Estimates only: a machine-learned model predicted what each named method would give, and no value below is a calculation or measurement. Some random noise has been added.

For a system consisting of the V_Si defect in the first coordination shell of Ru at a site normally held by N in orthorhombic Si2N2O, the ML-estimated HSE06 binding energy (neutral pair relative to its separate neutral parts, positive if bound) is 7.0 eV.
Note on 4H-SiC with interstitial Cr sitting right next to the O-on-C substitution: neutral complex binding energy with ML-estimated HSE06 is about 1.8 eV.
With exchange and correlation described by ML-estimated HSE06, the neutral-pair binding energy (positive when the pair is more stable than its separate neutral parts) for a complex of the Zr-on-Ge substitution and substitutional Zr on the Ge site at nearest-neighbour separation in germanium is about 2.3 eV.
Our ML-estimated r2SCAN estimate of the dopant segregation energy (positive if the dopant prefers the semiconductor interior to every interface site) for the Ni3Si/SiGe(001) interface with a single S interstitial (remark: an idealized interface) is -3.6 eV.
The ML-estimated r2SCAN segregation energy (final minus initial energy as the dopant leaves the semiconductor interior for the best interface site) for interstitial B placed at the amorphous Sc0.6La0.4O1.5-on-Si(001) interface (remark: an idealized interface; a learned potential made the glass) is -3.50 eV.
For the nearest-neighbour pair of the S_Si substitutional defect and W on the Si sublattice in SiGe, ordered as zinc blende (the real alloy is random), the ML-estimated HSE06 neutral-pair binding energy (positive when the pair is more stable than its separate neutral parts) is 1.81 eV.
When an extra H atom between lattice sites with Cd occupying one Si site as its nearest neighbour in SiGe, ordered as zinc blende (the real alloy is random) is treated with ML-estimated HSE06, the neutral complex binding energy is 1.5 eV.
Question: For Sc(0001) deposited over C at 5.9 atoms per nm² on TaN-ended Ta2N(11-21) (ε-Fe2N structure) (remark: not checked against measurements), what is the impurity-modified work of separation in ML-estimated r2SCAN? Answer: about 3.40 J/m2.
The ML-estimated r2SCAN work of separation (relaxed separated slabs minus the joined interface, per unit area, with the impurity on its preferred side) for Pt3Sn(111)/V-ended VB2(0001) (aluminium diboride structure) with N at 0.19 monolayer coverage between film and substrate (remark: not checked against measurements) is 2.64 J/m2.
Using ML-estimated HSE06, we find that the binding energy (drop in energy from two distant neutral defects to one neutral pair) for the O-on-P substitution and an extra Cr atom between lattice sites on neighbouring sites in InP is 0.8 eV.
Question: For Sb substituting for N and an extra B atom between lattice sites side by side in BN (P63/mmc), what is the binding energy (drop in energy from two distant neutral defects to one neutral pair) in ML-estimated HSE06? Answer: 3.3 eV.
In ML-estimated HSE06, the complex binding energy (sum of the two neutral formation energies minus that of the neutral pair) associated with a substitutional O atom and a substitutional Y atom in adjacent positions in the Ge lattice is 3.5 eV.
ML-estimated r2SCAN interfacial work of separation (both surfaces relaxed, impurity retained by the one that binds it more strongly) for W(110) on TiN(110) (rock salt structure) with a sheet density of 6.6e14 Mg atoms per cm² between them (remark: not checked against measurements): 2.3 J/m².
For the pair binding energy (energy of the isolated neutral defects minus that of the neutral pair) of the first-neighbour pair formed by the Mo_Ge substitutional defect and Sr on the Ge sublattice in quartz-type GeO2, ML-estimated HSE06 yields 3.3 eV.
Note that the ML-estimated HSE06 defect-pair binding energy for substitutional Pd as a nearest neighbour of one Ag atom in place of a host Ge atom in germanium (remark: all defects neutral) is about 0.6 eV.
In the ML-estimated HSE06 description of the nearest-neighbour configuration of Ti on the Si sublattice and S on the O sublattice in orthorhombic Si2N2O (remark: all defects neutral), the binding energy is 0.7 eV.
